ML-r2SCAN shifted to the HSE06 gap predicts that monoclinic Ag10K5O12F3 (#11) has a theoretical maximum power conversion efficiency of a 0.5 μm thick solar cell from direct absorption of 24.9 %.
ML-r2SCAN shifted to the HSE06 gap with spin–orbit coupling predicts that rhombohedral BiCsTe2 (#166) has a theoretical maximum power conversion efficiency of a 0.5 μm thick solar cell from direct absorption of 22.6 %.